Estimates, from a fitted model

For each compound: ML-estimated total thermal conductivity [W/(m K)]; ML-estimated melting temperature T_m [K]; ML-estimated formation enthalpy per atom [eV/atom]
MnBaS3: 1.00, 1351, -1.45
Ia-3d Ga2Mg3Si3O12: 4.08, 1897, -2.96
PdNb2Se6: 5.5, 1419, -0.75
Rb2.6Dy2Cu1.4Se5: 0.87, 1284, -1.57
AgIn2LiS4: 1.95, 1236, -0.81
ReGe6Bi3H3O20: 1.62, 1093, -1.60
Al5La3O12: 6.8, 2071, -3.62
F-43m SbCoSe: 6.2, 1305, -0.36
KAg2.85Cu0.15Se2: 0.303, 1016, -0.50
BiCuMg: 25.9, 949, -0.17
CaMgAs2: 2.07, 1461, -0.94
Al2H2La3NbO11: 1.67, 1668, -3.17
TbScSe3: 1.24, 1716, -2.01
HgZnTa2Te7: 0.79, 1157, -0.37
N2H8RbInF6: 1.26, 583, -1.55
MnHfSi: 6.3, 2082, -0.71
Ni5Co2Cs18O16: 0.75, 990, -1.38
AgBi3O5: 1.19, 1094, -1.04
Y0.18Zr0.82O1.926: 2.06, 2363, -3.80
BeSiP2: 65, 1990, -0.50
Mg10GeAs6P2: 2.17, 1471, -0.68
In2Zn3P4: 3.38, 1167, -0.30
Ga4S3: 1.97, 1032, -0.71
PrTmO3: 2.13, 2439, -3.85